Surrogate-model predictions

compound, method, remark, result
Ir(001)/orthorhombic perovskite-type NaTaO3(120) stack, surrogate r2SCAN+rVV10, this method failed a lab check: a work of adhesion's change between two substrates, separation work 1.34 J/m^2
P4_2/mbc SeO2(100) on top of P-6m2 GaSe(0001), surrogate r2SCAN+rVV10, -, ideal work of separation (W_sep) 0.19 J/m^2
P6_3/mmc Os(0001) on top of P6_3/mcm Y5Ge3(0001), surrogate r2SCAN+rVV10, -, ideal work of separation (W_sep) 3.63 J/m^2
Fm-3m ErAs(100) on top of Ama2 Sr2SnS4(010), surrogate r2SCAN+rVV10, this method failed a lab check: work of separation, ideal work of separation (W_sep) 0.62 J/m^2